At the ML-r²SCAN level, AgNiScS3 (P212121) shows a mean electron mass of 1.40 electron masses.